ML-r²SCAN+rVV10 gives CuKP₂S₆ (Cc) an electron effective mass of 2.73 mₑ. ML-r²SCAN+rVV10 predicts that C₁₀H₆N₆O₃ (P1̄) has an electron effective mass of 7.1 mₑ. ML-r²SCAN, without spin-orbit coupling, over all directions gives Al6Se7 (P21/m) an electron effective mass of 0.45 mₑ. ML-DFT-r2SCAN predicts that Cr₂KO₈Sc (P3̄m1) has an electron effective mass of 1.85 mₑ. ML-r²SCAN+rVV10 gives F₇H₈N₂O₁₀S₈V₃ (P1̄) an electron effective mass of 24.7 mₑ. ML-r²SCAN+rVV10 predicts that BaLi₂P₂ (I4/mmm) has an electron effective mass of 0.46 mₑ. ML-r²SCAN+rVV10 predicts that AlPSe₄ (P4̄2c) has an electron effective mass of 0.89 mₑ. ML-DFT-r2SCAN predicts that BeGeN₆Si₂Ti (R3̄) has an electron effective mass of 1.77 mₑ. ML-r²SCAN+U gives MnO₆Si₂Sr (I4/m) an electron effective mass of 0.47 mₑ. ML-DFT-r2SCAN gives Li₂O₉Te₄ (P1̄) an electron effective mass of 1.84 mₑ. ML-r²SCAN+rVV10 gives Mg2ZnC3F18 (R-3) an electron effective mass of 0.89 mₑ. ML-r²SCAN+rVV10 predicts that Cl₈Cu₂Zn₃ (C2/m) has an electron effective mass of 0.40 mₑ. ML-r²SCAN+rVV10 gives CdCl₈Cs₃K₃ (R3̄m) an electron effective mass of 0.59 mₑ. ML-r²SCAN+rVV10 gives C16H18O8Ca (C2) an electron effective mass of 6.7 mₑ. ML-r²SCAN+rVV10 gives AsO₂Te (P1) an electron effective mass of 0.78 mₑ. ML-r²SCAN+rVV10 predicts that LiLaTe2 (Pmmn) has an electron effective mass of 0.47 mₑ. ML-r²SCAN+rVV10 gives C2H6Cd3I6N2O2 (Pnnm) an electron effective mass of 0.78 mₑ. ML-DFT-r2SCAN predicts that Tl3Ca2Cl2F5 (I4/mmm) has an electron effective mass of 0.53 mₑ. ML-r²SCAN+U gives Nb₂Ni₄O₉ (Pbcn) an electron effective mass of 5.8 mₑ. ML-DFT-r2SCAN predicts that Li₄O₃ (R3̄m) has an electron effective mass of 0.98 mₑ. ML-DFT-r2SCAN predicts that La3BeSbS7 (P63) has an electron effective mass of 1.46 mₑ. ML-DFT-r2SCAN gives TaNb3Ag12S16 (Pmn21) an electron effective mass of 1.98 mₑ. ML-r²SCAN+rVV10 predicts that AgBaBr₄Cs (P2₁/m) has an electron effective mass of 0.41 mₑ. ML-DFT-r2SCAN gives AlK₄S₈Sc₃ (R3̄m) an electron effective mass of 0.64 mₑ. ML-r²SCAN+rVV10 gives Li₂NaP (Pmmn) an electron effective mass of 0.34 mₑ. ML-r²SCAN+rVV10 gives AgBaP (P2₁3) an electron effective mass of 0.81 mₑ. ML-DFT-r2SCAN predicts that GeO₅V₂ (C2/c) has an electron effective mass of 5.9 mₑ. ML-r²SCAN+rVV10 predicts that C₁₄H₁₉NO₄Os (P2₁) has an electron effective mass of 9.5 mₑ. ML-r²SCAN+U predicts that SrSc3Cr9O19 (P63mc) has an electron effective mass of 7.5 mₑ. ML-DFT-r2SCAN gives MnNb₃O₁₃Sr₂V (P4̄m2) an electron effective mass of 0.90 mₑ. ML-r²SCAN+rVV10 predicts that ordered Mg₀.₅Cd₀.₅Se (P4̄m2) has an electron effective mass of 0.178 mₑ. ML-DFT-r2SCAN gives F₂₂Mg₂Mn₃Te₃ (R3m) an electron effective mass of 6.2 mₑ.